Rough figures, taken from calculations and perturbed at random.

Evaluating the 3D migration barrier for V_Ga-mediated B_Ga diffusion in zincblende gallium arsenide (F-43m, No. 216, 3- charge state) with approximate r2SCAN meta-GGA gives about 3.27 eV.
The predicted dopant energy difference (Si0.75Ge0.25 interior minus Si interior) for C_Ge or C_Si at the Si0.75Ge0.25/Si(001) interface (1.69×10¹⁴ per cm²) (remark: the alloy is an ordered stand-in), using approximate r2SCAN meta-GGA, is about 0.12 eV.
The entry for Cl on C's site next to Ga on Si's site in 4H-SiC (P63mc) records the approximate r2SCAN meta-GGA minimum computed energy of the pair at 3.61 Å relative to the pair at its shortest separation (total charge +2) as about 0.93 eV.
Result for V_Si-mediated As_Si diffusion in fluorite-type cobalt disilicide (Fm-3m, No. 225), approximate r2SCAN meta-GGA level, highest transition state energy for dopant hopping: 1.80 eV.
In this work, the barrier to migration in the [0 1 0] direction for Ga migration by the vacancy mechanism in ZrO2 (P21/c, monoclinic, on Zr's site, paired with a vacancy of Zr, charge -5) (remark: The guest and the vacancy have formal charges of one sign, so they may repel, and be kept together only by the definition) at the approximate HSE06 hybrid DFT level is about 2.3 eV.
Note that the approximate PBE0 binding energy of the complex for P_Si[+] + Si_N[+] ⇌ (P_Si–Si_N)[2+] (energy released on pairing) for a Si-on-N antisite defect next to a P-on-Si substitution in beta-silicon nitride (remark: P_Si–Si_N(+2) can rearrange into a lower defect; the host may rearrange around P_Si–Si_N(+2); P_Si–Si_N can rearrange into a lower defect) is about 0.5 eV.
Approximate r²SCAN (Ansatz, relaxing) energy of segregation per defect for a Σ7(123) grain boundary in Ir with substitutional Cl at the tight site: about -1.74 eV.
For a F-on-N substitution next to a C-on-Ga substitution in wurtzite gallium nitride (P63mc, No. 186), we find the approximate HSE06 hybrid DFT metastable double donor level (2+/+) below Ec to be about 0.2 eV.
The approximate r²SCAN+rVV10 with HSE06 band edges result for the ΦBp of YGe (001) deposited on hexagonal GaN (10-10) (remark: this method failed a lab check: a barrier's change between two metals on one substrate) is 1.96 eV.
